Ag₉TaY₂ (space group P4/mmm) was studied in ML-r²SCAN, where its elastic constant C13 equals 82 GPa.
Within ML-r2SCAN+rVV10, defect stannite mercury thiogallate is found to have a phonon free energy at 1000 K of -370 meV per atom.
Within ML-r²SCAN, Ga₂ZnSeS₃ (space group P1) is found to have a zero-point vibrational energy of 38.9 meV per atom.
K2FeGeO4 (space group P-1) was studied in ML-r2SCAN+U, where its highest Γ-point LO phonon wavenumber equals 807 cm⁻¹.
Within ML-r²SCAN, NiCeRbS₃ (space group Cmcm) is found to have a CB1–CB2 separation within the CBM spin channel of 0.00 eV.
Within ML-r²SCAN, La₂GeO₄Se (space group Pbcm) is found to have an electronic polarizability volume of 18.0 Å³ per formula unit.
Within ML-r²SCAN, SrMnSe₂O₈ (space group P1̄) is found to have a largest sphere-integrated spin magnetisation of 4.21 Bohr magnetons.
Within ML-r²SCAN, NbScDy₂O₇ (space group Imma) is found to have an energy separation between the two highest valence bands of 0.111 eV.
Ba4CdF10 (space group I4/m) was studied in ML-r²SCAN, where its intensity of the strongest IR band equals 1130 km/mol.
LuAgAs₂O₇ (space group C2) was studied in ML-r²SCAN, where its estimated minimum direct band gap equals 2.34 eV.
K2F3 (space group Cmc21) was studied in ML-r²SCAN, where its V/N equals 18.6 A^3/atom.
Ni₂VTa₂ (space group I4/mmm) was studied in ML-r²SCAN, where its position of the lowest plasmon resonance equals 17.9 eV.
Ti2ZrGe3 (space group P-3m1) was studied in ML-r²SCAN, where its resistivity–mean free path product along the worst axis equals 34.4 ×10⁻¹⁶ Ω m².
Within ML-r²SCAN, Sc₃SbGa₂ (space group P4/mmm) (remark: probably metallic, and in good metals electrons carry most of the heat) is found to have a minimum lattice contribution to the thermal conductivity of 0.727 W m⁻¹ K⁻¹.
I41md NbAs(001) on I-42m Cu2CdSiTe4(001) was studied in ML-r2SCAN+rVV10, where its dipole potential step across the interface equals -0.35 eV.
AlTlS₂ (space group C2/c) was studied in ML-r2SCAN+rVV10, where its elastic constant C33 equals 71 GPa.